Predictions of a model fitted to DFT for known or invented materials (not calculations).

| compound | symmetry | method | CBM effective mass [m_0] |
|---|---|---|---|
| BP | No. 166 | ML-r²SCAN, without spin-orbit coupling, over all directions | 0.35 |